Surrogate-model predictions for possibly hypothetical materials (not calculations):

When silver gallium sulfide (AgGaS2) (No. 115) is calculated with ML-r2SCAN and r2SCAN+rVV10, the static dielectric constant ε_0 is 9.